Learned estimates of DFT results for materials that may not exist (not simulated directly):

Compound & Space group & System & Method & Remark & Result \\
\hline
TlHgScCl6 (thallium mercury scandium chloride) & P-6m2 & - & ML-r²SCAN+rVV10 & - & electron mass (along c) 1.47 m_e \\
TlIn5S6 & P21/m & (10-1) surface, from the bulk band edges & ML-DFT-HSE06 & - & electron affinity 3.93 eV \\
Y3ScO6 (yttrium scandium oxide) & R-3 & - & ML-r²SCAN+U & - & mean phonon frequency 335 cm-1 \\
RbClO3 & P-3m1 & - & ML-DFT-r2SCAN & - & hole density of states mass 8.1 m_e \\
NdSm2Bi5O12 (neodymium samarium bismuth oxide) & P1 & - & ML-DFT-HSE06 & - & refractive index 2.15 \\
CsNdS2 (cesium neodymium sulfide) & R-3m & - & ML-r²SCAN+rVV10 and r²SCAN & - & strongest infrared line's intensity 1297 km/mol \\
Y2PbSi2 (yttrium lead silicide) & P4/mbm & - & ML-DFT-r2SCAN & - & rms Fermi velocity 4.95 ×10⁵ m/s \\
Hf27Zr26TiN54 (hafnium zirconium titanium nitride) & P-1 & - & ML-DFT-r2SCAN & - & magnetic moment 0.000 μB per atom \\
Al2SeO6 & P42/mnm & at a temperature of 300 K & ML-DFT-r2SCAN & - & lattice thermal conductivity in 100 nm grains 19.7 W/(m K) \\
HgCd2Se2S & Cmc21 & Tm on Hg's site, in the growth that favours it most & ML-r²SCAN+rVV10 with HSE06 band edges & further charges may be stable & formation energy with Fermi level at valence band top (charge 0) 1.26 eV \\
CdSb2F8 & C2/m & - & ML-r²SCAN+rVV10 shifted to the HSE06 gap & - & birefringence at 589 nm 0.084 \\
C17H16ClNO2 & P21 & - & ML-DFT-r2SCAN & - & highest polar longitudinal frequency 3336 cm-1 \\
CaLa2Sc & R-3m & - & ML-DFT-r2SCAN & - & absorption of a small sphere in water (400 to 700 nm) 20.2 μm²/μm³ \\
ScPdSi2 (scandium palladium silicide) & Immm & - & ML-DFT-r2SCAN & - & lowest plasmon 17.7 eV \\
K2Dy2TiTe4O2 & P1 & - & ML-DFT-HSE06 & - & volume 30.0 Å³ per atom \\
rhombohedral Ba3Nb2O8(01-12)/tetragonal CuAlS2(101), lattice match 2 & - & - & ML-r²SCAN+rVV10 & - & shortest distance across 1.73 Å \\
Hf2GeO5 & P-1 & - & ML-DFT-HSE06 & - & estimated least direct gap 3.65 eV \\
Ba5Ir2O9 (barium iridium oxide) & P321 & - & ML-DFT-r2SCAN & - & r2SCAN gap without the coupling 0.45 eV \\
HfAgS (hafnium silver sulfide) & P4/nmm & - & ML-DFT-r2SCAN & - & reflectance (dip in reflectance) 33.2 % \\
Sr2CuF6 (strontium copper fluoride) & Cmce & - & ML-DFT-r2SCAN & - & zero point energy 43.8 meV/atom \\
TiCo6Pb2 & P-3m1 & - & ML-DFT-r2SCAN & - & magnetic moment 1.009 μB per atom \\
V6La5Sb & Immm & - & ML-DFT-r2SCAN & - & least unscreened plasma energy over polarisations 1.48 eV \\
Sn2(AsO4)Cl & Ama2 & - & ML-DFT-r2SCAN & - & largest longitudinal g 116 mV m/N \\
InBF4 & R-3c & - & ML-r²SCAN shifted to the HSE06 gap & - & efficiency of an ideal solar cell 0.5 μm thick by direct absorption 0.0 % \\